Read every value below as a machine-learned estimate of what the stated method would give, not as a calculation or measurement. Some random noise has been added.

Estimated relaxed separation work (lower of the values for leaving the impurity on the film or on the substrate) for Ir(001) deposited over B at 1/3 monolayer coverage on LiTaO3(10-10) (lithium niobate type) (remark: not checked against measurements) (ML-predicted r2SCAN): 0.9 J/m².
For the film-substrate work of separation (including relaxation, with the impurity remaining on the surface where it is more stable) of an overlayer of Au(001) on WO3(001) (monoclinic tungsten trioxide type) with 1.4e15 atoms/cm² of O at the buried interface (remark: this method failed a lab check: a work of adhesion's change between two substrates), ML-predicted r2SCAN+rVV10 yields 0.31 J/m².
Q: What is the ML-predicted r2SCAN+rVV10 relaxed interfacial work of separation for Au(001) on Y2SiO5(-111) (X2 oxyorthosilicate type) with a sheet density of 9.2e14 B atoms per cm² trapped beneath the film (remark: this method failed a lab check: a work of adhesion's change between two substrates)? A: 2.0 J/m².
The ML-predicted r2SCAN prediction for the work of adhesion (energy per area to part the interface into relaxed surfaces, leaving the impurity where the energy is lower) of the Pt(111)/Pt-terminated PtCoO2(0001) (delafossite type) interface after the addition of 8.3e14 atoms/cm² of F (remark: not checked against measurements) is 1.23 J/m².
As for the Hf(0001)/Hf-terminated HfB2(0001) (aluminium diboride type) stack with a sheet density of 6.7e14 N atoms per cm² between the layers (remark: not checked against measurements), the work of adhesion (energy per area to part the interface into relaxed surfaces, leaving the impurity where the energy is lower) with ML-predicted r2SCAN comes out at 4.58 J/m².
Q: What is the ML-predicted r2SCAN work of separation after relaxation for a layer of CoAl(110) on a substrate of B-terminated ScB2(0001) (aluminium diboride type) with 12.9 S atoms per square nanometre sandwiched between them (remark: not checked against measurements)? A: about 1.06 J/m².
The ML-predicted r2SCAN+rVV10 data give the relaxed work of separation (cost per unit area of detaching the film, with the impurity on the more favourable face) for a film of Ga(010) on CaTiO3(001) (orthorhombic perovskite type) with 1.14 ML of Mn at the interface (remark: this method failed a lab check: a work of adhesion's change between two substrates) as about 1.09 J/m².
With the ML-predicted r2SCAN functional, the relaxed separation work for Cr(110) on WB(112) (α-MoB type) with a sheet density of 7.8e14 Cr atoms per cm² where the two meet (remark: not checked against measurements) works out to 3.89 J/m².
Here the work of separation for an interface holding 7.7e14 N atoms per square centimetre between Ru(0001) and IrSi(011) (MnP type) (remark: not checked against measurements) is given by ML-predicted r2SCAN as 1.5 J/m².
At the ML-predicted r2SCAN+rVV10 level, the relaxed separation work (lower of the values for leaving the impurity on the film or on the substrate) for an interface holding 3/4 ML of S between Ir(111) and Ti-terminated Ti2AlN(0001) (211 MAX type) (remark: this method has passed no lab check, and failed one on pairs that react) is 1.2 J/m².
For the relaxed film-substrate work of separation for an overlayer of Ag(111) on MoO2(010) (tugarinovite type) with F at an areal density of 1.9 nm^-2 at the buried interface (remark: this method has passed no lab check, and failed one on pairs that react), the ML-predicted r2SCAN+rVV10 value is 1.16 J/m².
The work of separation after relaxation that ML-predicted r2SCAN+rVV10 assigns to the Mg(0001)-on-Mo2C(111) (ζ-Fe2N type) interface carrying 8.2 atoms/nm² of O (remark: this method has passed no lab check, and failed one on pairs that react) is 2.07 J/m².
Modelling a layer of Tl(0001) on a substrate of Na2O(111) (antifluorite type) with a sheet density of 3.3e14 O atoms per cm² sandwiched between them (remark: this method failed a lab check: a work of adhesion's change between two substrates) with ML-predicted r2SCAN+rVV10, one finds that the relaxed film-substrate work of separation is 0.3 J/m².
The entry for K(110) deposited over 11.3 atoms/nm² of Cl on Si-terminated La2SiO5(010) (X1 oxyorthosilicate type) (remark: not checked against measurements) records the ML-predicted r2SCAN work of separation (relaxed, with the impurity staying on whichever surface gives the lower energy) as about 0.5 J/m².
